Surrogate-model predictions (not simulated directly).

| Formula | Symmetry | Theory | Predicted absorption onset relative to the band gap [eV] |
|---|---|---|---|
| As7H9NaO9S | P21, monoclinic | ML-r²SCAN+rVV10 shifted to the HSE06 gap | 0.08 |
| lanthanum silver oxysulfide | P3m1, trigonal | ML-r²SCAN shifted to the HSE06 gap | 0.07 |
| MnRb2GeCl6 | R3, rhombohedral | ML-r²SCAN shifted to the HSE06 gap + SOC | 0.14 |
| aluminum monotelluride | R-3m, rhombohedral | ML-r²SCAN+rVV10 shifted to the HSE06 gap | 1.27 |
| SrV3O13P3 | P21, monoclinic | ML-r²SCAN+U shifted to the HSE06 gap | 0.06 |
| lanthanum oxysulfate | C2/c, monoclinic | ML-r²SCAN shifted to the HSE06 gap | 0.13 |
| Cd4SiGePb2O12 | P21, monoclinic | ML-r²SCAN+U shifted to the HSE06 gap | 0.57 |
| C15H12Si2O2S | P21, monoclinic | ML-r²SCAN+rVV10 shifted to the HSE06 gap | 0.05 |
| C38H30Cl2O2Si2Ru | P-1, triclinic | ML-r²SCAN+rVV10 shifted to the HSE06 gap | 0.07 |
| ZnTi3La2B2O12 | Pnma, orthorhombic | ML-r²SCAN+U shifted to the HSE06 gap | 0.11 |
| gallium aluminum antimonide Ga4AlSb5 | R3m, rhombohedral | ML-r²SCAN+rVV10 shifted to the HSE06 gap | 0.09 |
| Bi2AlO4Cl | P4/mmm | ML-r²SCAN shifted to the HSE06 gap | 0.76 |